Approximate values: calculated results with some random noise added.

In the approximate r2SCAN description of the Al host with Ga solute at T = 450 K, the minimum segregation energy is about -0.3 eV.
The entry for the Au(100)/TiS3 monolayer junction records the approximate r2SCAN+rVV10 ideal work of separation (unrelaxed) as about 0.44 J m-2.
For Fe_{i} migration in Ga2O3 (C2/m, β-phase, 3+ charge state, unpaired electrons: 5), we find the approximate r2SCAN upper-bound estimate of the three-dimensional migration energy barrier to be 1.02 eV.
Within approximate dielectric-dependent hybrid + spin-orbit coupling, the valence band offset of SrHf0.5Ti0.5O3 with respect to PbTiO3 for a SrHf0.5Ti0.5O3/PbTiO3 heterostructure (substrate: Sr0.5Pb0.5TiO3(001)) comes to -1.4 eV.
The short answer is that the approximate r2SCAN+rVV10 ideal work of separation (unrelaxed) for the Ti(0001)/GeSe monolayer junction (remark: the sheet didn't stay whole) is 5.0 J m-2.
The approximate r2SCAN charge-state transition level (0/1−) referenced to the VBM for C on O's site next to La on Hf's site in HfO2 (Pca21) is about 2.73 eV.
In this work, the charge-state transition level (1+/0) referenced to the VBM for Sr on Hf's site next to interstitial Cu in monoclinic HfO2 (P21/c) at the approximate HSE06 level is about 1.19 eV.
As for the crystalline Ir3Ta/amorphous Al2O3 interface (remark: a learned potential made the glass), the work of separation W_sep without relaxation with approximate r2SCAN comes out at 2.5 J m-2.
The approximate HSE06 partitioning energy (bulk GaAs minus bulk Ge) for the hydrogen interstitial defect at the interface formed by GaAs on the (001) face of germanium (1.55×10¹⁴ per cm²) (remark: another sort of site lies lower) is 0.26 eV.
The predicted E_mig for 3D diffusion for Nb migration by the vacancy mechanism in Ta (Im-3m, bcc, on Ta's site, paired with a vacancy of Ta), using approximate r2SCAN, is about 0.28 eV.
Density functional theory with approximate r2SCAN puts the work of separation W_sep without relaxation for the crystalline Hf3TaC4/amorphous HfO2 interface, with 7 interfacial O atoms per nm² (remark: a learned potential made the glass) at about 2.43 J m-2.
For a Hg0.0625Mg0.9375Te/CdTe heterostructure (substrate: CdTe(001)), the conduction band offset of CdTe with respect to Hg0.0625Mg0.9375Te at the approximate HSE06 + spin-orbit coupling level of theory is about -1.03 eV.
Result for P for Si in plane 2 (site 1, with 4 Si as neighbours) at a contact of amorphous Ti0.50(Si,Ge)0.50 on Si0.5Ge0.5, sample 3, approximate r2SCAN (Ansatz, on VASP's structure) level, ΔSBH for electrons: about -0.2 eV.
